# Predictions of a model fitted to DFT (not simulated directly)

Crystal  Space group  Functional  States at the Fermi level [per eV per atom]
Ca3Zn2FeGe  Pm-3m  ML-r²SCAN  0.419
Hf2Sc4CN3  P4/mbm  ML-r²SCAN  0.364
Pd6Si2S  P-62m  ML-r²SCAN  0.326
In3MoN  Pnma  ML-r²SCAN  0.308